According to ML-r2SCAN, a-SiO2/(Ca,Ge)Ox/a-HfO2 (Ca:Ge = 75:25 in the interlayer) (remark: a learned potential made the glass; this method failed a lab check; the HfO2 is largely crystalline) has a threshold voltage shift of -0.689 V.
At the ML-r2SCAN level, a-SiO2/(Gd,Mg)Ox/a-HfO2 (Gd:Mg = 50:50 in the interlayer) (remark: a learned potential made the glass; this method failed a lab check; the HfO2 is largely crystalline) shows a threshold voltage shift of -0.408 V.
At the ML-r2SCAN level, a-SiO2/(Lu,Th)Ox/a-HfO2 (Lu:Th = 50:50 in the interlayer) (remark: a learned potential made the glass; this method failed a lab check; the HfO2 is largely crystalline) shows a threshold voltage shift of -0.285 V.
At the ML-r2SCAN level, amorphous SiO2/HfO2 with an oxide layer of 50% V and 50% Zr (remark: a learned potential made the glass; this method failed a lab check; the HfO2 is largely crystalline) shows a threshold voltage shift of -0.164 V.
According to ML-r2SCAN, a-SiO2/(Sc,Pm)Ox/a-HfO2 (Sc:Pm = 50:50 in the interlayer) (remark: a learned potential made the glass; this method failed a lab check; the HfO2 is largely crystalline) has a threshold voltage shift of -0.359 V.
According to ML-r2SCAN, amorphous SiO2/HfO2 with an oxide layer of 75% Eu and 25% Lu (remark: a learned potential made the glass; this method failed a lab check; the HfO2 is largely crystalline) has a threshold voltage shift of -0.379 V.
According to ML-r2SCAN, a-SiO2/(Be,Nd)Ox/a-HfO2 (Be:Nd = 75:25 in the interlayer) (remark: a learned potential made the glass; this method failed a lab check; the HfO2 is largely crystalline) has a threshold voltage shift of -0.143 V.
At the ML-r2SCAN level, a-SiO2/(Eu,Y)Ox/a-HfO2 (Eu:Y = 50:50 in the interlayer) (remark: a learned potential made the glass; this method failed a lab check; the HfO2 is largely crystalline) shows a threshold voltage shift of -0.417 V.
According to ML-r2SCAN, a-SiO2/(Eu,Ga)Ox/a-HfO2 (Eu:Ga = 75:25 in the interlayer) (remark: a learned potential made the glass; this method failed a lab check; the HfO2 is largely crystalline) has a threshold voltage shift of -0.326 V.
At the ML-r2SCAN level, a-SiO2/a-HfO2 (Cu oxide layer, 3.6×10¹⁴ cations cm⁻²) (remark: a learned potential made the glass; this method failed a lab check; the HfO2 is largely crystalline) shows a threshold voltage shift of -0.500 V.
According to ML-r2SCAN, a-SiO2/(Lu,Ta)Ox/a-HfO2 (Lu:Ta = 50:50 in the interlayer) (remark: a learned potential made the glass; this method failed a lab check; the HfO2 is largely crystalline) has a threshold voltage shift of -0.075 V.
At the ML-r2SCAN level, a-SiO2/(Ho,Ce)Ox/a-HfO2 (Ho:Ce = 75:25 in the interlayer) (remark: a learned potential made the glass; this method failed a lab check; the HfO2 is largely crystalline) shows a threshold voltage shift of -0.411 V.
According to ML-r2SCAN, amorphous SiO2/HfO2 with an oxide layer of 50% Li and 50% Ge (remark: a learned potential made the glass; this method failed a lab check; the HfO2 is largely crystalline) has a threshold voltage shift of -0.537 V.
According to ML-r2SCAN, a-SiO2/(Be,P)Ox/a-HfO2 (Be:P = 75:25 in the interlayer) (remark: a learned potential made the glass; this method failed a lab check; the HfO2 is largely crystalline) has a threshold voltage shift of 0.016 V.
At the ML-r2SCAN level, a-SiO2/(Al,Lu)Ox/a-HfO2 (Al:Lu = 75:25 in the interlayer) (remark: a learned potential made the glass; this method failed a lab check; the HfO2 is largely crystalline) shows a threshold voltage shift of 0.025 V.
According to ML-r2SCAN, a-SiO2/(Al,Nd)Ox/a-HfO2 (Al:Nd = 75:25 in the interlayer) (remark: a learned potential made the glass; this method failed a lab check; the HfO2 is largely crystalline) has a threshold voltage shift of -0.125 V.
According to ML-r2SCAN, amorphous SiO2/HfO2 with an oxide layer of 50% Gd and 50% Sm (remark: a learned potential made the glass; this method failed a lab check; the HfO2 is largely crystalline) has a threshold voltage shift of -0.475 V.
According to ML-r2SCAN, amorphous SiO2/HfO2 with an oxide layer of 75% Rb and 25% Sn (remark: a learned potential made the glass; this method failed a lab check; the HfO2 is largely crystalline) has a threshold voltage shift of -1.622 V.
At the ML-r2SCAN level, a-SiO2/(Dy,Yb)Ox/a-HfO2 (Dy:Yb = 50:50 in the interlayer) (remark: a learned potential made the glass; this method failed a lab check; the HfO2 is largely crystalline) shows a threshold voltage shift of -0.339 V.
According to ML-r2SCAN, a-SiO2/(Ag,Te)Ox/a-HfO2 (Ag:Te = 50:50 in the interlayer) (remark: a learned potential made the glass; this method failed a lab check; the HfO2 is largely crystalline) has a threshold voltage shift of -0.912 V.
At the ML-r2SCAN level, a-SiO2/(U,Zr)Ox/a-HfO2 (U:Zr = 50:50 in the interlayer) (remark: a learned potential made the glass; this method failed a lab check; the HfO2 is largely crystalline) shows a threshold voltage shift of -0.174 V.
At the ML-r2SCAN level, a-SiO2/(Ge,Pm)Ox/a-HfO2 (Ge:Pm = 50:50 in the interlayer) (remark: a learned potential made the glass; this method failed a lab check; the HfO2 is largely crystalline) shows a threshold voltage shift of -0.292 V.
At the ML-r2SCAN level, an amorphous SiO2/HfO2 gate stack with 10.9×10¹⁴ cations/cm² in its 50% B–50% Mg oxide dipole layer (remark: a learned potential made the glass; this method failed a lab check; the HfO2 is largely crystalline) shows a threshold voltage shift of -0.281 V.
According to ML-r2SCAN, amorphous SiO2/HfO2 with an oxide layer of 75% Zr and 25% Mg (remark: a learned potential made the glass; this method failed a lab check; the HfO2 is largely crystalline) has a threshold voltage shift of -0.137 V.
At the ML-r2SCAN level, a-SiO2/(U,Pm)Ox/a-HfO2 (U:Pm = 75:25 in the interlayer) (remark: a learned potential made the glass; this method failed a lab check; the HfO2 is largely crystalline) shows a threshold voltage shift of -0.233 V.
At the ML-r2SCAN level, a-SiO2/(Po,Ho)Ox/a-HfO2 (Po:Ho = 50:50 in the interlayer) (remark: a learned potential made the glass; this method failed a lab check; the HfO2 is largely crystalline) shows a threshold voltage shift of -0.725 V.
According to ML-r2SCAN, amorphous SiO2/HfO2 with an oxide layer of 75% Y and 25% Tl (remark: a learned potential made the glass; this method failed a lab check; the HfO2 is largely crystalline) has a threshold voltage shift of -0.619 V.
At the ML-r2SCAN level, a-SiO2/(Nb,Ce)Ox/a-HfO2 (Nb:Ce = 50:50 in the interlayer) (remark: a learned potential made the glass; this method failed a lab check; the HfO2 is largely crystalline) shows a threshold voltage shift of -0.432 V.
According to ML-r2SCAN, amorphous SiO2/HfO2 with an oxide layer of 75% W and 25% C (remark: a learned potential made the glass; this method failed a lab check; the HfO2 is largely crystalline) has a threshold voltage shift of -0.266 V.
At the ML-r2SCAN level, a-SiO2/(Gd,In)Ox/a-HfO2 (Gd:In = 75:25 in the interlayer) (remark: a learned potential made the glass; this method failed a lab check; the HfO2 is largely crystalline) shows a threshold voltage shift of -0.368 V.
At the ML-r2SCAN level, amorphous SiO2/HfO2 with an oxide layer of 50% In and 50% Lu (remark: a learned potential made the glass; this method failed a lab check; the HfO2 is largely crystalline) shows a threshold voltage shift of -0.171 V.